Formula	Space group	System	Method	Result
zirconium vanadium nitride (ZrVN<sub>2</sub>)	Pnma, No. 62	(103) surface	an ML model of the study of adsorption in HSE06 (starting from r²SCAN's structures)	energy of adsorption of CO from the Heyd–Scuseria–Ernzerhof (HSE06) functional -1.69 eV
BaUIr<sub>4</sub> intermetallic	F-43m, No. 216	(111) surface	an ML model of the study of adsorption in HSE06+D4 (starting from r²SCAN's structures)	HSE06-D4 adsorption energy of OH -1.67 eV
IrCo2Ni2	P-4m2	(111) surface	an ML model of the study of adsorption in HSE06+D4 (starting from r²SCAN+rVV10's structures)	HSE06-D4 adsorption energy of CO -2.34 eV
Mn2B3	Cmcm	(131) surface	ML-RPBE	energy of adsorption of OH (GGA-RPBE) -0.58 eV
Cs2PdSn4	Ccce	(111) surface	ML-RPBE	energy of adsorption of OH (GGA-RPBE) -0.39 eV
lanthanum cobalt copper nitride (La<sub>2</sub>CoCuN)	P4/mmm, No. 123	(102) surface	ML-RPBE	DFT (RPBE) adsorption energy for O* -2.24 eV
yttrium nitride (YN)	Fm-3m, No. 225	(100) surface	ML-RPBE	DFT (RPBE) adsorption energy for O* 0.93 eV
LaAg<sub>3</sub>Ga<sub>2</sub> intermetallic	I4/mmm, No. 139	(110) surface	ML-RPBE	DFT (RPBE) adsorption energy for O* -1.25 eV
iron zirconium germanide (Fe<sub>2</sub>ZrGe)	Fm-3m, No. 225	(210) surface	an ML model of the study of adsorption in HSE06 (starting from r²SCAN's structures)	energy of adsorption of CO from the Heyd–Scuseria–Ernzerhof (HSE06) functional -2.62 eV
Cd<sub>5</sub>Bi<sub>2</sub> intermetallic	R-3m, No. 166	(11-20) surface	ML-DFT (r2SCAN)	r2SCAN-calculated hydrogen adsorption energy ΔE_H 0.38 eV
Ag2InS3	Cc	(010) surface	an ML model of the study of adsorption in HSE06 (starting from r²SCAN's structures)	DFT-HSE06 adsorption energy of atomic hydrogen -0.73 eV
lead indium selenide (Pb<sub>3</sub>InSe<sub>4</sub>)	P4/mmm, No. 123	(110) surface	an ML model of the study of adsorption in HSE06 (starting from r²SCAN+rVV10's structures)	DFT-HSE06 adsorption energy of atomic oxygen 1.84 eV